Surrogate-model predictions

Crystal	Functional	Remark	Result
Pm-3m MgAg(110) on R-3m Y2C(0001)	estimated r2SCAN+rVV10	-	interface separation energy 2.07 J m-2
monoclinic ZnV₂O₆(101̄) on a B1 HoN(100) substrate	estimated r2SCAN+rVV10	-	interface separation energy 1.24 J m-2
C2/c Cu6Sn5(100) on I4/mcm Ta2Ni(101)	estimated r2SCAN+rVV10	-	interface separation energy 3.6 J m-2
ζ-Fe2N-type V₂C(010) on an orthorhombic SrSn(010) substrate	estimated r2SCAN+rVV10	-	interface separation energy 2 J m-2
NaCl-type TbAs(100) on an orthorhombic IrGe(001) substrate	estimated r2SCAN+rVV10	-	interface separation energy 1.7 J m-2
Fd-3m Ge(100) on P4/nmm BiOI(001)	estimated r2SCAN+rVV10	-	interface separation energy 0.34 J m-2
hexagonal NbN(101̄0) on a L12 VRh₃(100) substrate	estimated r2SCAN+rVV10	-	interface separation energy 3.82 J m-2
P63/mmc TiSe(10-10) on I4/m Ti5Se4(100)	estimated r2SCAN+rVV10	-	interface separation energy 1.08 J m-2
TiAl3-type NbGa₃(101) on an orthorhombic ZrGe₂(010) substrate	estimated r2SCAN+rVV10	-	interface separation energy 2.84 J m-2
face-centered cubic Pt(110) on a γ-Mg₂GeO₄(110) substrate	estimated r2SCAN+rVV10	this method failed a lab check: work of separation	interface separation energy 2.08 J m-2
body-centered cubic V(110) on an orthorhombic SrBi₂Ta₂O₉(100) substrate	estimated r2SCAN+rVV10	this method failed a lab check: work of separation	interface separation energy 4.55 J m-2
tetragonal ZnP₂(001) on a rhombohedral B(011̄2) substrate	estimated r2SCAN+rVV10	-	interface separation energy 2.65 J m-2
CuAu(101) on OsB₂(210)	estimated r2SCAN+rVV10	this method has passed no lab check, and failed one on pairs that react	work of interfacial separation per unit area 2.72 J m-2
trigonal BaMg₂Sb₂(0001) on a monoclinic Te₂O₅(100) substrate	estimated r2SCAN+rVV10	-	interface separation energy 2.46 J m-2
I41md TaP(103) on Pm-3m VTc(110)	estimated r2SCAN+rVV10	-	interface separation energy 4.16 J m-2
Cr(110) on SnO2(110) (rutile structure)	estimated r2SCAN+rVV10	this method failed a lab check: a work of adhesion's change between two substrates	work of interfacial separation per unit area 2.86 J m-2